Machine-learned estimates follow: all values approximate what the named method would give, and none is a calculation or measurement. Some random noise has been added.

[ML-estimated HSE06] The pair binding energy for neutral defects (positive means attraction) for the nitrogen–zirconium complex (N_i–Zr_i) in α-germanium is about 2.5 eV.
Property: neutral-state binding energy; system: the first-neighbour pair formed by Sn at a site normally held by Mo and the S monovacancy in 1L-MoS₂; ML-estimated HSE06 value: 2.2 eV.
Based on ML-estimated HSE06, the binding energy (positive if they attract) (between neutral defects) for Zn on In's site next to interstitial Cu in CuAu-I ordered InGaAs2 (P-4m2, an ordered alloy) is estimated at about 1.02 eV.
ML-estimated r2SCAN | the La(001)/anti-CdI2-structured Nb₂C(011̄1) boundary decorated with a sheet density of 1.2e15 Mg atoms per cm² (remark: not checked against measurements) | interfacial work of separation | about 1.61 J/m^2
The ML-estimated HSE06 result for the association energy (energy cost of separating the pair) for neutral defects of the arsenic-arsenic pair (AsZn–AsZn) in wurtzite ZnO (P6_3mc, hexagonal) is 1.95 eV.
With exchange and correlation described by ML-estimated HSE06, the binding energy (positive if they attract) (between neutral defects) for C_Se–Nᵢ in 2H-WSe₂ is 2.2 eV.
